Machine-learning estimates

dibarium silicide (space group No. 164) / ML-DFT (r2SCAN) / average linear thermal expansivity at T = 300 K: 16.3 ppm/K